ML-r2SCAN+rVV10 shifted to the HSE06 gap predicts that C₁₃H₁₁Cl₂N₂Sb (space group P2₁/m, No. 11) has an efficiency of an ideal solar cell 0.5 μm thick by direct absorption of 5.3 %. ML-DFT-r2SCAN predicts that Al₂Ba₂IrMg₇ (space group Amm2, No. 38) has an absorption of a small sphere in water (400 to 700 nm) of 20.1 μm²/μm³. ML-DFT-r2SCAN predicts that O₆Rb₅Re (space group C2/m, No. 12) has a distance to the next valence band of its spin of 0.003 eV. ML-DFT-r2SCAN gives Bi₂S₂Se (space group Pnma, No. 62) a Young's modulus of 35.3 GPa. an ML model of an independent-particle absorption spectrum (r2SCAN, shifted to HSE06's gap) predicts that Ba₂CdGe₉Se₁₅Zn₃ (space group P2₁/c, No. 14) has a birefringence at 589 nm of 0.37. ML-DFT-r2SCAN predicts that B₂O₁₄P₄Sr (space group P23, No. 195) has an electron polaron binding of 189 meV. ML-DFT-r2SCAN gives Mg2Ru3Sn2 (space group R-3m) a unscreened plasma energy of free electrons of 3.22 eV. ML-DFT-r2SCAN gives As₄Sc₃Sr₂Zn (space group P4̄m2, No. 115) an interband ε2 (2 eV) of 4.90. ML-r2SCAN+rVV10 predicts that C₃H₈NCsO₆S (space group P2₁/c, No. 14) has a predicted least direct gap of 5.80 eV. ML-DFT-r2SCAN gives Ga₇Pt₃ (space group Im3̄m, No. 229) a reflectance (450 nm) of 56.0 %. ML-r2SCAN+rVV10 gives chalcopyrite AgGaTe₂(101)/cubic GaAs(110) an interface dipole of -0.03 eV. ML-DFT-r2SCAN gives BNi₃Sc (space group Imma, No. 74) a mean interband ε2 from 800 to 2500 nm of 45.6.